Surrogate-model predictions

delafossite PtCoO2(01-12) grown on monoclinic LuTaO4(010)
functional: estimated r2SCAN+rVV10
remark: this method failed a lab check: work of separation
work of separation: 0.8 J/m²

tetragonal Mo3B2(110) grown on hexagonal Nb4AlC3(0001)
functional: estimated r2SCAN+rVV10
work of separation: 5.5 J/m²